Estimated by a model fitted to DFT

At the surrogate HSE06 level, an interstitial Co atom adjacent to substitutional W on the Zr site in m-zirconia shows a binding energy (positive if they attract) (between neutral defects) of 0.47 eV. At the surrogate HSE06 level, B on Hf's site next to P on O's site in monoclinic HfO2 (space group P21/c) shows a binding energy (positive if they attract) (B_Hf(-1) + P_O(-1) → B_Hf–P_O(-2)) of 1.52 eV. At the ML-estimated HSE06 level, a Sr substitutional adjacent to a Sn substitutional in diamond-cubic germanium (remark: shallow levels aren't counted) shows a transition level above valence band (+1/0) of 0.04 eV. At the estimated HSE06 level, a N interstitial adjacent to substitutional Te on the N site in 2H-aluminum nitride shows a binding energy (positive if they attract) (between neutral defects) of 3.83 eV. At the ML-estimated HSE06 level, substitutional F on the N site adjacent to substitutional Br on the N site in wurtzite gallium nitride (space group P63mc) shows a binding energy (positive if they attract) (between neutral defects) of 0.9 eV. According to surrogate HSE06, substitutional Na on the Al site adjacent to substitutional Fe on the Al site in α-alumina (space group R-3c) (remark: shallow levels aren't counted) has a transition level above valence band (0/-1) of 1.5 eV. According to ML-HSE06, diffusion of the O_{As}-v_{As} complex in zinc-blende aluminum arsenide (space group F-43m) (q = +2) has a migration barrier of 2.56 eV. At the ML-predicted HSE06 level, an interstitial Li atom adjacent to an interstitial Cl atom in zinc-blende cadmium telluride (space group F-43m) shows a binding energy (positive if they attract) (Fermi level at the valence band's top) of -0.08 eV. According to ML-HSE06, substitutional Si on the O site adjacent to substitutional Al on the Zn site in IGZO (space group P2/m) (ordered mixed crystal) has a binding energy (positive if they attract) (Al_Zn(+1) + Si_O(-1) → Al_Zn–Si_O(0)) of 0.58 eV. According to surrogate HSE06, C on Y's site next to Si on O's site in cubic Y2O3 (space group Ia-3) (remark: shallow levels aren't counted) has a transition level above valence band (+1/-1) of 3.45 eV. According to ML-predicted HSE06, Cd migration by the interstitial mechanism in InGaAs2 (space group P-4m2) (ordered zinc-blende, charge +2) has a migration barrier of 0.7 eV. According to surrogate HSE06, a missing Ga atom adjacent to substitutional C on the Ga site in β-gallium oxide (remark: shallow levels aren't counted) has a transition level above valence band (0/-1) of 1.63 eV. According to surrogate HSE06, Ta on Hf's site next to interstitial Cu in HfZrO4 (space group Pc) (an ordered alloy) (remark: shallow levels aren't counted) has a transition level below conduction band (+3/+2) of 3.48 eV. At the ML-estimated HSE06 level, interstitial C next to interstitial Ni in bixbyite In2O3 (space group Ia-3) shows a binding energy (positive if they attract) (Fermi level at the host's own trapped hole's level) of -4.13 eV. At the ML-estimated HSE06 level, Ag on C's site next to interstitial F in 4H-SiC (space group P63mc) shows a binding energy (positive if they attract) (Ag_C(0) + F_i(+1) → Ag_C–F_i(+1)) of 2.04 eV. At the estimated HSE06 level, diffusion of the S_{Se}-v_{Se} complex in zinc-blende ZnSe (space group F-43m) (q = +2) shows a migration barrier of 1.52 eV. At the ML-estimated HSE06 level, substitutional F on the As site adjacent to substitutional B on the Ga site in zinc-blende gallium arsenide (space group F-43m) shows a binding energy (positive if they attract) (between neutral defects) of 0.47 eV. At the estimated HSE06 level, substitutional Zn on the Be site adjacent to substitutional Li on the Be site in wurtzite beryllium oxide (remark: shallow levels aren't counted) shows a transition level above valence band (+1/0) of 0.5 eV. At the ML-HSE06 level, substitutional Ga on the Si site adjacent to substitutional Cd on the Si site in beta-silicon nitride (space group P63/m) shows a binding energy (positive if they attract) (Cd_Si(-1) + Ga_Si(-1) → Cd_Si–Ga_Si(-2)) of -0.42 eV. According to ML-HSE06, substitutional Li on the W site adjacent to substitutional Al on the W site in 2H-tungsten diselenide (remark: shallow levels aren't counted) has a transition level above valence band (-2/-3) of 1.02 eV. According to ML-HSE06, Pt hopping between interstitial positions in rutile tin dioxide (space group P42/mnm) (q = +4) has a migration barrier of 1.83 eV. According to ML-estimated r2SCAN, Mo hopping between interstitial positions in zinc-blende boron arsenide (space group F-43m) (q = +2) has a migration barrier of 2.5 eV. At the surrogate HSE06 level, substitutional Ti on the Sc site adjacent to substitutional As on the O site in cubic scandium oxide (remark: shallow levels aren't counted) shows a transition level above valence band (0/-1) of 4.47 eV. According to ML-predicted HSE06, a missing N atom adjacent to substitutional Hf on the B site in h-boron nitride (space group P63/mmc) (remark: shallow levels aren't counted) has a transition level above valence band (+2/+1) of 1.18 eV.